Estimates, from a fitted model

# ML-estimated electronic permittivity; ML-estimated bulk modulus B [GPa]; ML-estimated highest zone-centre phonon frequency [cm⁻¹]; ML-estimated volume per atom [Å³]
K2FeCr2HO9 3.76 36.0 1317 14.59
Al3Mn6As7 9.5 56 334 19.89
HfNF 4.94 182 710 12.24
Ho2Sc4O9 3.95 175 696 12.43
Ba2Ho2O5 3.77 104 618 17.49
Cu2ZnSn0.6Si0.4Se4 8.2 64 389 22.3
SnH8Br4O4 2.87 14.6 2901 15.23
Ga7As4P3 10.0 80 364 21.6
Gd2BaO4 4.20 106 585 16.25
Ir0.8554Rh0.0546Se2 16.3 116 267 19.20
BaTe0.75O0.25 5.2 34.8 263 37.0
OF4 2.54 5.5 1286 14.58
MgSnO3 3.40 163 666 11.13
K3Ga2Br3O12 2.83 31.1 819 16.10
CaN 6.4 65 1076 17.34
Ba0.7Ca4.3NbN5 5.6 89 753 16.96